Predictions of a model fitted to DFT for known or invented materials (not simulated directly)

We ran ML-r2SCAN on (Mg,Gd)O_x-inserted amorphous SiO2/HfO2 (inserted cations: 75% Mg, 25% Gd) (remark: a learned potential made the glass; this method failed a lab check; the HfO2 is largely crystalline) and found that its ΔV_th is -0.38 V.
When SiFe2O4 (C2/c) is calculated with ML-r2SCAN, the r2SCAN high-frequency relative permittivity is 4.3.
We ran ML-RPBE on a (02-21) slab of rhombohedral SrCoMnN2 (strontium cobalt manganese nitride) (R3, no. 146) and found that its DFT (RPBE) adsorption energy for H* is -0.6 eV.
We ran ML-r²SCAN+rVV10 on amorphous Ga0.51Te0.49 (remark: a learned potential made the glass) and found that its formation energy E_f is -0.3 eV per atom.
When amorphous S0.59Si0.2As0.18Cr0.03 is calculated with an ML model of a learned potential, the density is 2.2 g/cm^3.
We ran ML-r2SCAN on PdCu in contact with In2AsP (110) and found that its interfacial energy per unit area (γ_int) is 0.0 J/m2.
When hexagonal Ti3O (titanium oxide) (P6/mmm, no. 191) is calculated with ML-r2SCAN, the E_form is -1.5 eV per atom.
When tetragonal Cs4IO5 (I4, no. 79) is calculated with ML-r²SCAN+U, the CBM effective mass is 2.0 m₀.
We ran ML-r2SCAN on monoclinic Cu5LiP2S8 (Pm, no. 6) and found that its shear elastic modulus is 33 GPa.
When monoclinic AcOSScSe(131) (C2/m, no. 12) is calculated with ML-r2SCAN, the ionisation energy is 5.2 eV.
We ran ML-r²SCAN+rVV10 on a (10-3) slab of monoclinic ZnPdO3 (zinc palladium oxide) (P2_1/c, no. 14) and found that its surface formation energy is 1.8 J/m2.
We ran ML-HSE06 on the (103) surface of SrTiO3 (P4mm) (from the bulk band edges) and found that its ionisation energy is 7.0 eV.